Estimates, from a fitted model

# ML-estimated band gap [electron volts]
Cs2SCl6: 2.74
Na2SrSnTe4: 1.34
H3KMo2Ni2O10: 2.75
CeV0.95Ti0.05O3: 1.22
Zr0.8Ge0.2O2: 5.37
Rb5NiSnI6Cl3: 1.70
CsInI3: 1.85
Dy3Al0.5Si0.99Ge0.01S7: 2.59
(NF4)2PbCl6 (Fm-3m, No. 225): 3.32
BiCuO3 (C2/c): 1.09
Na0.96Li0.04Br: 6.93
La2CuSe4: 1.41
GeSb2S4: 1.60
Cu2ZnCoTe4: 0.67
CdTeSb0.0092P0.0008: 1.48
Cu0.76Sb1.24Se2.1: 1.02
Sn3.92Si0.08P2.65: 0.67
Cd0.05Mg0.95Te: 3.34
N0.9In0.1I3: 1.38
Tl0.95Cs0.05CdBr3 (Pnma, No. 62): 3.27
AgGe2GaS6: 2.82
AgCdAsSe3: 1.57
RbCd4In5S12: 2.34
K4BiAs3Se7: 1.15